Predictions of a model fitted to DFT for materials that may not exist:

Th<sub>3</sub>As<sub>4</sub> in P2<sub>1</sub>/m, monoclinic, (010) face
functional: ML-r2SCAN
ionization potential: 4.39 eV

LiTaIrGa in F-43m, cubic, (110) face
functional: ML-r2SCAN
ionization potential: 3.73 eV

Li<sub>2</sub>SnSe<sub>3</sub> in R3, rhombohedral, (01-12) face
functional: ML-r2SCAN
ionization potential: 6.05 eV

Cs<sub>3</sub>Cu<sub>14</sub>Tc<sub>3</sub>O<sub>16</sub> in P-42m, tetragonal, (101) face
functional: ML-r2SCAN
ionization potential: 3.52 eV

Be<sub>4</sub>HfN<sub>4</sub> in I4/m, tetragonal, (001) face
functional: ML-r2SCAN
ionization potential: 4.42 eV

CsNbB<sub>2</sub>O<sub>6</sub> in Pmn2<sub>1</sub>, orthorhombic, (210) face
functional: ML-r2SCAN
ionization potential: 6.44 eV

Ba2BeSb2 in Cmc21, (100) surface
functional: ML-r2SCAN+rVV10
ionization potential: 3.53 eV

Rb<sub>3</sub>PO<sub>4</sub> in Pmn2<sub>1</sub>, orthorhombic, (010) face
functional: ML-r2SCAN+rVV10
ionization potential: 3.42 eV